Approximate values: calculated results with some random noise added.

For Be replacing Al or In at the interface of In$_{0.5}$Al$_{0.5}$As grown on InP(001) (1.43×10¹⁴/cm²), approximate HSE06 hybrid DFT gives the dopant energy on the In sublattice deep inside InP, relative to the primary interface site as about 0.2 eV.
For P substituting for N neighboring a N vacancy in hexagonal GaN, the binding energy of the complex for (P$_\text{N}$-V$_\text{N}$)$^{×}$ formed from P$_\text{N}^{×}$ + V$_\text{N}^{×}$ (positive means attraction) expected from approximate r2SCAN meta-GGA is 0.95 eV.
Approximate HSE06 hybrid DFT puts the binding energy of the complex for neutral pair from neutral constituents (positive means attraction) for Be on Ga's site next to F on N's site in wurtzite GaN (P63mc) at about 3.52 eV.
In the approximate HSE06 hybrid DFT description of Y on Ge's site next to interstitial H in alpha-quartz GeO2 (P3121), the (+/0) donor level above the valence band is about 1.29 eV.
Method: approximate r2SCAN meta-GGA; property: activation energy for diffusion; structure: V$_\text{Mo}$-mediated Zn$_\text{Mo}$ diffusion in Mo (#229, bcc); value: 4.26 eV.
As for F migration by the vacancy mechanism in Al2O3 (C2/m, θ-phase, on O's site, paired with a vacancy of O, charge +1) (remark: At the highest saddle the closed shell isn't the lowest electronic state), the highest transition-state energy among solute hops with approximate HSE06 hybrid DFT comes out at about 4.1 eV.
In approximate r2SCAN meta-GGA, the vacancy formation energy associated with V$_\text{W}$-mediated Ge$_\text{W}$ diffusion in W (#229, bcc) is about 3.90 eV.
In the case of As on N's site next to Ge on Ga's site in wurtzite GaN (P63mc), the E(d = 3.73 Å) − E(nearest pair) for q = +1 (lowest found) from approximate r2SCAN meta-GGA is 0.4 eV.
Evaluating the segregation energy E$_{seg}$ from the bulk for the Sb dopant occupying the Ge position at site 7, next to 4 Ti and 2 Ge, within amorphous Ti$_{0.33}$(Si,Ge)0.67 in contact with Si$_{0.5}$Ge$_{0.5}$ (sample 1) with approximate r2SCAN (VASP, relaxed) gives -1.3 eV.
The segregation energy from bulk Si$_{0.75}$Ge$_{0.25}$ for In_Ge or In_Si at the interface between Si and the Si$_{0.75}$Ge$_{0.25}$(001) substrate (1.66×10¹⁴/cm²) (remark: the alloy is an ordered stand-in), according to approximate r2SCAN meta-GGA, is about 0.0 eV.
According to approximate HSE06 hybrid DFT, the binding energy of the complex for n-type limit, E$_F$ = E$_c$ (positive means attraction) for C substituting for O neighboring an O vacancy in monoclinic HfO$_2$ equals about 0.00 eV.
[approximate r2SCAN meta-GGA] The (2−/3−) triple acceptor level above the valence band for Li substituting for Ga neighboring Mg substituting for Ga in wurtzite GaN is 1.38 eV.
